ML estimates for real and hypothetical materials.

We ran ML-HSE06 hybrid DFT on AgBaBiTe3 (P21/c, monoclinic) and found that its E_form is -0.8 eV per atom.